Q: What does ML-r²SCAN shifted to the HSE06 gap + spin-orbit coupling give for Fr3Bi2Cl9 [No. 164]?
A: The energy at which direct absorption first reaches 1 per micrometre is 2.95 eV.

Task: estimate the ML-r²SCAN+rVV10 shifted to the HSE06 gap result for C12H21TaO4 [Cm].
Answer: energy at which direct absorption first reaches 1 per micrometre 4.66 eV

Q: What does ML-r²SCAN+rVV10 shifted to the HSE06 gap give for C8H16Cl5NbO2 [No. 2]?
A: The energy at which direct absorption first reaches 1 per micrometre is 3.60 eV.

Q: What does ML-r²SCAN+rVV10 shifted to the HSE06 gap give for Cs2RbTi3P3S12 [No. 11]?
A: The energy at which direct absorption first reaches 1 per micrometre is 2.40 eV.

Task: estimate the ML-r²SCAN+U shifted to the HSE06 gap result for CuInO3 [No. 194].
Answer: energy at which direct absorption first reaches 1 per micrometre 2.31 eV

Q: What does ML-r²SCAN+U shifted to the HSE06 gap give for Sr4MnO6 [No. 167]?
A: The energy at which direct absorption first reaches 1 per micrometre is 3.96 eV.

Q: What does ML-r²SCAN+U shifted to the HSE06 gap give for SrMgInSnO6 [No. 1]?
A: The energy at which direct absorption first reaches 1 per micrometre is 1.66 eV.

Q: What does ML-r²SCAN+rVV10 shifted to the HSE06 gap give for indium(III) bromide [No. 148]?
A: The energy at which direct absorption first reaches 1 per micrometre is 3.90 eV.

Q: What does ML-r²SCAN shifted to the HSE06 gap give for NaZnAlF6 [No. 163]?
A: The energy at which direct absorption first reaches 1 per micrometre is 8.96 eV.

Task: estimate the ML-r²SCAN+U shifted to the HSE06 gap result for Mn3Fe2W(VO4)6 [P1].
Answer: energy at which direct absorption first reaches 1 per micrometre 1.91 eV

Task: estimate the ML-r²SCAN shifted to the HSE06 gap result for KTbP4O12 [No. 4].
Answer: energy at which direct absorption first reaches 1 per micrometre 8.17 eV

Task: estimate the ML-r²SCAN+U shifted to the HSE06 gap result for Mn2(AsO4)3 [No. 148].
Answer: energy at which direct absorption first reaches 1 per micrometre 2.42 eV

Q: What does ML-r²SCAN shifted to the HSE06 gap give for TlLi5Cl6 [No. 12]?
A: The energy at which direct absorption first reaches 1 per micrometre is 5.36 eV.

Q: What does ML-r²SCAN shifted to the HSE06 gap give for GaPO4 [Ima2]?
A: The energy at which direct absorption first reaches 1 per micrometre is 7.50 eV.

Q: What does ML-r²SCAN shifted to the HSE06 gap + spin-orbit coupling give for BaSr2Cl6 [No. 162]?
A: The energy at which direct absorption first reaches 1 per micrometre is 6.66 eV.

Q: What does ML-r²SCAN+rVV10 shifted to the HSE06 gap give for La6MgGe2Te14 [P3]?
A: The energy at which direct absorption first reaches 1 per micrometre is 1.55 eV.